Estimates, from a fitted model

Each compound, then its ML-estimated stiffness coefficient C11 [GPa]
CeIn₁₂Os₄ | 159
SrV₂Co₃H₂O₁₀ | 156
LiCaF₃ | 133
Rb₀.₀₆K₂.₉₄NaCr₂O₈ | 59
NaBiF₄ | 97
Fe₂.₆₃Al₀.₂₂₅₄Ga₀.₀₀₄₆O₄ (No. 227) | 280
HfNO | 403
Zn₀.₇₄Fe₀.₁₈Mg₀.₀₈Gd₀.₀₁Al₁.₉₈O₄ | 290
Ba₀.₂₅Sr₀.₇₅LiF₃ | 123
Fe₅Ni₂ | 153
Pm₂S₃ | 127
PSbTe | 74
Ba1.01AgAs | 114
Sr(HO)2 | 87
LaNi2Sn3 | 146
Sr₂Tb₂Cr₄C₂O₂₁ | 116
HoVS₄ (No. 141) | 108
Mn₀.₅Co₀.₅ | 243
Nb₀.₄₄Mo₀.₅₆ | 374
NbTmAl | 144
Ba₀.₀₄V₀.₉₆N | 488
KTbF₄ | 107
La3PrRh9 | 180
Ta6MnO16 | 258
CeErCo₁₀ | 183
Cs2Al3Ag10BiF24 | 80
CuMoO₂ (No. 166) | 238
SiAlCu₂ | 167
Pt₀.₈₈Rh₀.₁₂ | 335
Ni₀.₈Cu₀.₂O | 290
HfSiAu | 257
Sr₂HgI₆ | 30.6